# Machine-learning estimates (not first-principles results)

We ran ML-r²SCAN on V$_\text{Ca}^{×}$ in Ca$_{13}$Mg$_{14}$Zn$_{2}$ (C2/m) (in the calcium-rich limit) and found that its E$_{f}$ is 1.17 eV.
When a neutral Mg vacancy in Ce2Mg3Ga3Ir3 (Amm2) (Mg-rich) is calculated with ML-r²SCAN, the E$_{f}$ is 1.65 eV.
We ran ML-r2SCAN+rVV10 on V$_\text{Ti}^{×}$ in TiNb$_{3}$Te$_{4}$ (P6$_{3}$/mmc) (in the titanium-rich limit) and found that its E$_{f}$ is 0.61 eV.
When V$_\text{Al}^{×}$ in Mo$_{3}$AlC$_{2}$ MAX phase (in the aluminum-rich limit) is calculated with ML-r²SCAN, the E$_{f}$ is 1.92 eV.
We ran ML-r2SCAN+rVV10 on V$_\text{Sb}^{×}$ in NaSr$_{3}$AlSb$_{2}$Se$_{2}$ (P2/m) (in the antimony-rich limit) and found that its E$_{f}$ is 3.29 eV.
We ran ML-r²SCAN on a neutral Nb vacancy in Nb2SbN (P63/mmc) (Nb-rich) and found that its E$_{f}$ is 0.67 eV.
When V$_\text{Nb}^{×}$ in Nb$_{4}$Rh$_{7}$Ge$_{6}$ (Im$\bar{3}$m) (in the niobium-rich limit) is calculated with ML-r²SCAN, the E$_{f}$ is 1.62 eV.
When Vac$_\text{Sr}^{×}$ in SrK$_{2}$V$_{4}$O$_{12}$ (P4/nbm) (in the strontium-rich limit) is calculated with ML-r²SCAN, the E$_{f}$ is 12.03 eV.